Estimated by a model fitted to DFT

Q: What does estimated r²SCAN+rVV10 give for Cu2CdSiTe4(001) covered by PdAs2(100) (remark: this method failed a lab check: work of separation)?
A: The work of separation is 0.74 J m⁻².

Task: estimate the estimated r²SCAN+rVV10 result for P21/m ZrTe3(001) on Pnma FeB(210).
Answer: work of separation 0.95 J m⁻²

Q: What does estimated r²SCAN+rVV10 give for NbAs(101) covered by Ti3AlC2(0001)?
A: The work of separation is 3.7 J m⁻².

Task: estimate the estimated r²SCAN+rVV10 result for CaAl4O7(100) covered by Ti(10-10) (remark: this method failed a lab check: work of separation).
Answer: work of separation 1.88 J m⁻²

Q: What does estimated r²SCAN+rVV10 give for TaS2(0001) covered by Ti4O5(101)?
A: The work of separation is 2.58 J m⁻².

Q: What does estimated r²SCAN+rVV10 give for Si(110) covered by VIr3(100) (remark: this method failed a lab check: work of separation)?
A: The work of separation is 4.89 J m⁻².

Task: estimate the estimated r²SCAN+rVV10 result for Im-3m Ra(110) on P63/mmc Ti2GaN(0001).
Answer: work of separation 1.55 J m⁻²

Task: estimate the estimated r²SCAN+rVV10 result for DyH2(110) covered by Co2MnGe(100).
Answer: work of separation 2.72 J m⁻²

Task: estimate the estimated r²SCAN+rVV10 result for trigonal La2O3(0001) covered by SrTl(111) (remark: this method failed a lab check: work of separation).
Answer: work of separation 0.69 J m⁻²

Q: What does estimated r²SCAN+rVV10 give for SrWO4(101) covered by tetragonal YSi2(001) (remark: this method failed a lab check: work of separation)?
A: The work of separation is 0.54 J m⁻².

Q: What does estimated r²SCAN+rVV10 give for Fm-3m Pd(111) on Fm-3m Pb(100)?
A: The work of separation is 2.85 J m⁻².

Task: estimate the estimated r²SCAN+rVV10 result for MgGeO3(110) covered by MoC(10-11) (remark: this method failed a lab check: work of separation).
Answer: work of separation 1.11 J m⁻²

Q: What does estimated r²SCAN+rVV10 give for IrF3(10-11) covered by Ti5Si4(001) (remark: this method failed a lab check: work of separation)?
A: The work of separation is 4.46 J m⁻².

Task: estimate the estimated r²SCAN+rVV10 result for BaO2H2(001) covered by MgPd(111) (remark: this method failed a lab check: work of separation).
Answer: work of separation 1.06 J m⁻²

Q: What does estimated r²SCAN+rVV10 give for TiTe2(0001) covered by Ni3Sn4(100)?
A: The work of separation is 1.15 J m⁻².

Task: estimate the estimated r²SCAN+rVV10 result for Ti2GaN(0001) covered by Ru7B3(11-20).
Answer: work of separation 5.88 J m⁻²